Machine-learning estimates, not calculations

The Zr_Rh–V_Rh complex in Rh (fcc) was studied in ML-predicted r2SCAN, where its diffusion barrier equals 1.94 eV.
N atom at an interstitial site carrying total charge -1 in α-Al2O3 was studied in ML-r2SCAN, where its migration barrier equals 1.86 eV.
Within ML-estimated r2SCAN, diffusing Nb interstitials [+1] in C in Fd-3m (diamond-cubic) is found to have an energy barrier for diffusion (excluding formation) of 3.48 eV.
Interstitial S atoms, q = -2 in zinc-blende InP was studied in ML-estimated HSE06, where its activation energy for migration equals 1.16 eV.
Within ML-estimated HSE06, substitutional W on the Sc sublattice diffusing with a Sc vacancy in charge state 0 in bixbyite Sc2O3 is found to have a migration barrier of 3.07 eV.
Within surrogate HSE06, the +1 state of the Co interstitial in TiO2 in I41/amd (anatase) is found to have a diffusion barrier of 0.86 eV.
Interstitial Ti [+1] in 3C-SiC was studied in estimated r2SCAN, where its kinetic barrier to long-range diffusion equals 2.35 eV.
Ti migration by the interstitial mechanism in ZnS in F-43m (zinc-blende, charge +1) was studied in ML-predicted r2SCAN, where its migration enthalpy equals 1.39 eV.
The P_O–V_O complex, q = +1 in HfO2 (monoclinic) was studied in surrogate HSE06, where its migration barrier equals 2.63 eV.
Vacancy-mediated Ba_Zr (V_Zr partner) in charge state -6 in tetragonal ZrO2 was studied in estimated r2SCAN, where its rate-limiting migration barrier equals 3.29 eV.
Ta interstitial, q = +5 in La2O3 in P-3m1 (hexagonal) was studied in ML-predicted HSE06, where its migration barrier equals 1.91 eV.
Interstitial Br diffusion in GeO2 in P42/mnm (rutile, charge -1) was studied in estimated r2SCAN, where its activation energy for migration equals 0.45 eV.
Within estimated HSE06, Br on Te moving with a neighbouring V_Te with charge +3 in ZnTe (zinc-blende) is found to have a migration barrier of 1.39 eV.
Within ML-estimated r2SCAN, vacancy-mediated C_Co (V_Co partner) in Co in P63/mmc (hcp) is found to have an energy barrier for diffusion (excluding formation) of 0.92 eV.
Within ML-r2SCAN, Fe(i)(0) in SiO2 (α-quartz) is found to have a hopping barrier for long-range diffusion of 0.29 eV.
Within ML-r2SCAN, the +1 state of Au(Si) diffusing via V(Si) in silicon is found to have a diffusion barrier of 1.28 eV.
The 0 state of Pd on interstitial sites in LaAlO3 in R-3c (rhombohedral) was studied in ML-estimated r2SCAN, where its long-range migration barrier equals 1.06 eV.
Br_N with a neighbouring V_N, q = +3 in β-Si3N4 was studied in ML-estimated r2SCAN, where its migration barrier equals 4.88 eV.
Interstitial Pd in charge state +2 in BAs (zinc-blende) was studied in ML-r2SCAN, where its diffusion barrier equals 1.62 eV.
Interstitial cadmium diffusion in ZrSiO4 in I41/amd (zircon-type, charge +2) was studied in estimated HSE06, where its kinetic barrier to long-range diffusion equals 0.15 eV.
Within ML-r2SCAN meta-GGA, vanadium migration by the interstitial mechanism in InGaZnO4 in P2/m (ordered crystalline, charge +5) is found to have a migration barrier of 1.57 eV.
Within estimated r2SCAN, Hf interstitial with charge +4 in garnet Y3Al5O12 is found to have a migration barrier of 1.65 eV.
Within ML-r2SCAN, the As_Pt–V_Pt complex in Pt (fcc) is found to have a kinetic barrier to long-range diffusion of 0.86 eV.
Within ML-HSE06, the +3 state of interstitial La in bulk hexagonal BN is found to have a kinetic barrier to long-range diffusion of 0.86 eV.